Machine-learning estimates, not calculations

{"formula": "ferroelectric orthorhombic hafnium(IV) oxide", "case": "aluminum-indium pair (AlHf–InHf)", "xc": "ML-HSE06 hybrid DFT", "complex binding energy for (Al_Hf-In_Hf)[-2] from Al_Hf[-1] + In_Hf[-1] (isolated defects minus complex) [eV]": 0.01}
{"formula": "monoclinic ZrO2", "sg": "P21/c", "case": "Ge on Zr's site next to interstitial Li", "xc": "ML-estimated HSE06 hybrid DFT", "complex binding energy for (Ge_Zr-Li_i)[+1] from Ge_Zr[0] + Li_i[+1] (isolated defects minus complex) [eV]": 0.54}
{"formula": "alpha-aluminum(III) oxide", "case": "arsenic-nickel pair (As_O–Ni_i)", "xc": "ML-HSE06 hybrid DFT", "complex binding energy for (As_O-Ni_i)[+4] from As_O[+2] + Ni_i[+2] (isolated defects minus complex) [eV]": -0.56}